The following values are all machine-learning estimates of the named functional's results, rather than calculations or measurements. Some random noise has been added.

The predicted interfacial segregation energy (energy at the preferred interface site, taking the semiconductor interior as zero) for an interstitial Al atom at an interface site in the Pt/Ge(110) stack (remark: an idealized interface), using ML-estimated r2SCAN, is -4.0 eV.
This section concerns a Mg–Ti defect pair (Mg_Ge–Ti_i) in diamond-cubic Ge (#227), whose pairing energy for neutral pair from neutral constituents (energy released on pairing) in ML-estimated HSE06 is 2.4 eV.
The short answer is that the ML-estimated HSE06 binding energy (energy released when two neutral defects form a neutral pair) for a pair of adjacent defects in 1L WS2 comprising the Br-on-S substitution and one Ta atom adsorbed on the sheet is about 2.67 eV.
The table lists the ML-estimated HSE06 incremental binding energy (separate cluster and interstitial minus the combined complex, all neutral) for the defect in diamond-cubic germanium (Fd-3m) made by adding interstitial Ru to a monovacancy with two Al substituted in its first shell as about 3.2 eV.
In the ML-estimated HSE06 description of C on Ge's site next to Zr on Ge's site in diamond-cubic Ge (Fd-3m), the binding energy of the complex (neutral defects, > 0 is attractive) is 1.81 eV.
With exchange and correlation described by ML-estimated r2SCAN, the interfacial segregation energy (energy at the preferred interface site, taking the semiconductor interior as zero) for a single Ge atom replacing Si at the interface between PtGe2 and Si(001) (remark: an idealized interface) is 0.3 eV.
For substitutional Cd on the Zn site next to a missing Se atom (Cd(Zn)–v(Se)) in zincblende ZnSe (F4̄3m, No. 216), the complex binding energy (neutral defects, positive = bound) expected from ML-estimated HSE06 is 1.6 eV.
With exchange and correlation described by ML-estimated r2SCAN, the segregation energy per dopant atom for In on the Ge sublattice placed at the HfGe (FeB type)-on-Ge(110) interface (remark: an idealized interface) is -0.8 eV.
For the minimum segregation energy (interface minus semiconductor interior, at the most favourable site) for the Mg/Si(110) heterointerface hosting B on the Si sublattice (remark: an idealized interface), the ML-estimated r2SCAN value is about -0.3 eV.
